Ra3CaO4 (space group Pm-3m) / ML-HSE / refractive index anisotropy (Δn) 0.00
PtTiO4 (space group P21212) / ML-r²SCAN / refractive index anisotropy (Δn) 0.24
SrTi4O8 (space group P2/c) / ML-r2SCANh, of the electrons alone, at long wavelengths / refractive index anisotropy (Δn) 0.60
C9H6O8Pb2 (space group P-1) / ML-r2SCAN and r2SCAN+rVV10 / refractive index anisotropy (Δn) 0.20
CaLa2SnO6 (space group R3) / ML-HSE / refractive index anisotropy (Δn) 0.06
BaCrP2S7 (space group P-1) / ML-HSE / refractive index anisotropy (Δn) 0.27
Ba4FeCeO8 (space group Cmmm) / ML-r2SCAN+U and HSE06 / refractive index anisotropy (Δn) 0.07
CrCoGeO6 (space group P42nm) / ML-HSE / refractive index anisotropy (Δn) 0.11